{"compound": "Fd-3m MgRh2O4(100) on I-4 ZnAl2Se4(100)", "method": "ML-r2SCAN+rVV10 with HSE06 band edges", "valence band offset of the film with respect to the substrate [eV]": -0.3}
{"compound": "HfS2(0001)/CaMg2As2(0001) heterostructure", "method": "ML-r2SCAN+rVV10 with HSE06 band edges", "valence band offset of the film with respect to the substrate [eV]": -1.5}
{"compound": "P31c Si3N4(10-10) on Fm-3m Mg2Sn(110)", "method": "ML-r2SCAN+rVV10 with HSE06 band edges", "valence band offset of the film with respect to the substrate [eV]": -2.8}
{"compound": "NiWO4(010)/trigonal SiO2(01-11) heterostructure", "method": "ML-r2SCAN+rVV10 with HSE06 band edges", "valence band offset of the film with respect to the substrate [eV]": 0.8}
{"compound": "rhombohedral BaTiO3(11-20)/tetragonal BaTiO3(100) heterostructure", "method": "ML-r2SCAN+rVV10 with HSE06 band edges", "valence band offset of the film with respect to the substrate [eV]": -0.4}
{"compound": "Cu2SiS3(010)/SrTiO3(110) heterostructure", "method": "ML-r2SCAN+rVV10 with HSE06 band edges", "valence band offset of the film with respect to the substrate [eV]": 2.6}
{"compound": "LiCl(100)/WO3(001) heterostructure", "method": "ML-r2SCAN+rVV10 with HSE06 band edges", "valence band offset of the film with respect to the substrate [eV]": 0.9}
{"compound": "P63mc ZnO(11-20) on Pm-3m KMnF3(111), fit 2", "method": "ML-r2SCAN+rVV10 with HSE06 band edges", "valence band offset of the film with respect to the substrate [eV]": -0.3}
{"compound": "RuAs2(001)/SnS2(0001) heterostructure", "method": "ML-r2SCAN+rVV10 with HSE06 band edges", "valence band offset of the film with respect to the substrate [eV]": 1.3}
{"compound": "PbO(100)/CuCl(110) heterostructure", "method": "ML-r2SCAN+rVV10 with HSE06 band edges", "valence band offset of the film with respect to the substrate [eV]": 0.2}
{"compound": "tetragonal GeO2(100)/CaO2(001) heterostructure", "method": "ML-r2SCAN+rVV10 with HSE06 band edges", "valence band offset of the film with respect to the substrate [eV]": -2.8}
{"compound": "InGaO3(11-20)/CuGaSe2(101) heterostructure, fit 2", "method": "ML-r2SCAN+rVV10 with HSE06 band edges", "valence band offset of the film with respect to the substrate [eV]": -2.4}